Predictions of a model fitted to DFT for real and hypothetical materials (not first-principles results)

[ML-r2SCAN] In2TeSeS3 in C2/m: static permittivity = 22